These calculated values have been blurred a little, so none is exact

We ran approximate HSE on the Y<sub>Hf</sub>–Cu<sub>i</sub> pair in monoclinic HfO<sub>2</sub> and found that its binding energy (positive if they attract) (Y_Hf(-1) + Cu_i(+3) → Y_Hf–Cu_i(+2)) is 0.78 eV.

When the Hf<sub>Al</sub>–Zn<sub>Al</sub> pair in alpha-Al<sub>2</sub>O<sub>3</sub> is calculated with approximate HSE, the binding energy (positive if they attract) (Hf_Al(+1) + Zn_Al(0) → Hf_Al–Zn_Al(+1)) is -0.04 eV.

We ran approximate r²SCAN on Fe migration by the interstitial mechanism in SiC in F-43m (3C, charge 0, unpaired electrons: 2) and found that its migration barrier (in all three dimensions) is 2.87 eV.

When Mg-vacancy-assisted migration of Mg-site Ni in MgO (-2 charge state, unpaired electrons: 2) is calculated with approximate r²SCAN, the migration barrier (in all three dimensions) is 2.24 eV.

When the Al<sub>Si</sub>–Sn<sub>Si</sub> pair in Si is calculated with approximate HSE (remark: Al_Si–Sn_Si(+1) may not be converged; Al_Si–Sn_Si(0) may not be converged; at or just beyond a band edge in HSE06), the transition level above valence band (+1/0) is -0.03 eV.

We ran approximate HSE on Al on Ga's site next to In on Ga's site in beta-Ga2O3 in C2/m and found that its binding energy (positive if they attract) (between neutral defects) is -0.74 eV.

When the Cl<sub>S</sub>–Cl<sub>S</sub> pair in tungstenite (WS<sub>2</sub>) in P6<sub>3</sub>/mmc, hexagonal is calculated with approximate HSE, the binding energy (positive if they attract) (Cl_S(0) + Cl_S(0) → Cl_S–Cl_S(0)) is 0.26 eV.

When P on Si's site next to a vacancy of O in HfSiO4 in I41/amd is calculated with approximate HSE, the transition level above valence band (+3/+1) is 2.63 eV.

When the Ge<sub>Al</sub>–N<sub>i</sub> pair in AlN is calculated with approximate HSE, the transition level above valence band (0/-2) is 4.78 eV.

When the Be<sub>Ga</sub>–Ga<sub>Sb</sub> pair in GaSb is calculated with approximate HSE, the binding energy (positive if they attract) (Be_Ga(-1) + Ga_Sb(-2) → Be_Ga–Ga_Sb(-3)) is -1.49 eV.

When the C<sub>N</sub>–Vac<sub>Ga</sub> pair in GaN is calculated with approximate HSE (remark: C_N–v_Ga(+4) can rearrange into a lower defect; C_N–v_Ga(+2) can rearrange into a lower defect; C_N–v_Ga can rearrange into a lower defect), the transition level above valence band (+4/+2) is 0.23 eV.

When S on O's site next to interstitial F in α-quartz SiO2 in P3221 is calculated with approximate HSE (remark: F_i can rearrange into a lower defect), the binding energy (positive if they attract) (S_O(0) + F_i(0) → S_O–F_i(0)) is 2.13 eV.